Surrogate-model predictions

| crystal | method | remark | work of separation [J m⁻²] |
|---|---|---|---|
| hexagonal Be(0001) on γ-Mg2GeO4(111) | ML-r2SCAN+rVV10 | this method failed a lab check: work of separation | 2.1 |